Estimates from a network trained on simulations for materials that may not exist (not calculations)

Formula, Space group, System, Method, Remark, Result
lead sulfide (100) on an AlInN2(100) [wurtzite (11-20)] substrate, -, -, ML-r2SCAN+rVV10 with HSE06 band edges, -, valence band lineup (PbS measured from AlInN2) 1.33 eV
intermetallic SrPdIn5, P4/mmm, "neutral indium vacancy defect, in the indium-rich limit", ML-GGA-PBEsol, -, defect formation energy 0.79 eV
bismuth oxybromide monolayer/Ti2CCl2 interface, -, -, ML-r2SCAN+rVV10 with HSE06 band edges, this method failed a lab check, φBn -0.09 eV
intermetallic Ca2CuIn, I4/mcm, -, "ML-r2SCAN, quasi-harmonic to first order", -, direction-averaged linear expansion coefficient αL(300 K) computed with the r2SCAN functional 20.1 ppm/°C
ordered Ba2.5Sr2.5TlPt2, P-4m2, -, ML-HSE, -, estimated band gap 0.00 eV
KMg2Zn2As3, P-1, -, ML-r2SCAN+rVV10, -, electron band mass 0.225 m_0
molybdenum ditelluride monolayer/a-Ti0.8Ga0.2O1.9 interface, -, -, ML-r2SCAN with hybrid band edges, a learned potential made the glass; this method failed a lab check, conduction band lineup (Ti0.8Ga0.2O1.9 measured from MoTe2) 0.03 eV
Gd5Tl6V3Pd2O24, P212121, -, ML-r2SCAN+U and HSE06, -, static dielectric constant κ 21.3
hafnium antimonide (Hf5Sb), C2/m, -, ML-r²SCAN, -, shear modulus μ 50 GPa
film of tungsten(110) on tungsten disilicide (001) (molybdenum disilicide type), -, -, ML-r2SCAN+rVV10, this method failed a lab check, ideal work of separation (W_sep) 4.87 J m⁻²
intermetallic La2Pr4Y48Pd3, Immm, -, ML-r²SCAN, 4f levels left out, estimated band gap 0.00 eV
β-Al1.25In0.5Ga0.25O3/β-Al0.75In0.5Ga0.75O3 on β-Al1.5In0.25Ga0.25O3(010), -, -, an ML model of a dielectric-dependent hybrid + SOC, this method failed a lab check, conduction band lineup (β-Al0.75In0.5Ga0.75O3 measured from β-Al1.25In0.5Ga0.25O3) -0.46 eV
B0.47Ca0.18Al0.18Zn0.17O1.33 glass, -, -, ML-r2SCAN+rVV10, a learned potential made the glass, formation energy relative to the pure elements -2.70 eV/atom
mercury vanadium oxide (Hg3V2O6), P-1, mercury vacancy defect, ML-HSE, further charges may be stable, (0/−) defect level above the top of the valence band 0.53 eV
Mo alloyed with Sc (T = 750 K), -, -, ML-r²SCAN, -, free energy of grain boundary segregation -0.49 eV
Mn2CuNiHg2Se8, P1, (1-10) surface, ML-r²SCAN, -, workfunction 5.55 eV
zirconium nitride chloride monolayer/tantalum diselenide interface, -, -, ML-r2SCAN+rVV10, -, unrelaxed W_sep 0.23 J m⁻²
ordered Zr0.5Ti0.5GaSe, P4mm, "neutral titanium vacancy defect, in the titanium-rich limit", ML-r2SCAN+rVV10, -, defect formation energy 2.75 eV
calcium aluminum niobium oxide (CaAlNbO5), C2/c, -, ML-r²SCAN, without LO-TO splitting, highest-frequency Γ mode without LO–TO splitting 919 1/cm
ScGa3 on top of InGaP2(001), -, -, ML-r²SCAN, -, specific interfacial energy 0.14 J m⁻²
intermetallic HfIr8Zn3, P3m1, -, ML-r²SCAN, -, Drude plasma energy ħΩ_p 3.35 eV
FeSe2 (iron diselenide), Pnnm, "substitutional oxygen on the selenium site, growth conditions giving the lowest defect formation energy", ML-r2SCAN with HSE06 band edges, further charges may be stable, energy of defect formation with the Fermi level at the gap centre 2.89 eV
tin monoxide monolayer/zinc(10-10) interface, -, -, ML-r2SCAN+rVV10 with HSE06 band edges, this method failed a lab check, φBn 1.80 eV
intermetallic Nb3Mn, P4_2/n, "neutral manganese vacancy defect, in the manganese-rich limit", ML-r²SCAN, -, defect formation energy 2.37 eV
rubidium neptunium silver selenide (RbNp2AgSe4), Cmcm, "(001) slab, from the bulk band edges", ML-r²SCAN, -, ionisation energy 4.20 eV
actinium magnesium silver phosphide (AcMgAgP2), P3m1, substitutional selenium on the phosphorus site, ML-r2SCAN with HSE06 band edges, further charges may be stable, (+/0) defect level above the top of the valence band 1.41 eV
ordered Hg0.5Cd0.5Se(10-10) surface, P3m1, -, ML-RPBE, -, RPBE-calculated adsorption energy E_ads for CO 0.00 eV
amorphous Zn81Si14W5 oxide, -, -, ML-r2SCAN+rVV10, a learned potential made the glass, ρ 5.22 g cm⁻³
yttrium copper oxide (Y3CuO6), P-1, substitutional nitrogen on the oxygen site, ML-HSE, further charges may be stable, (0/−) defect level above the top of the valence band 2.05 eV
ScBeCH, P63mc, -, ML-r²SCAN, -, estimated band gap 0.63 eV
Mo2CuBe7Al2, R-3m, -, ML-r²SCAN, -, heat of formation -0.21 eV/atom
"AlMg/a-ZrO2 interface, with 2 O/nm² at the interface", -, -, ML-r²SCAN, a learned potential made the glass; this method failed a lab check, "effective gate work function φm,eff 3.49 eV"